Surrogate-model predictions

TiB(001)/Sr<sub>3</sub>As<sub>4</sub>(110) stack | ML-predicted r2SCAN+rVV10 (remark: this method failed a lab check: work of separation) | work of separation 2.6 J/m2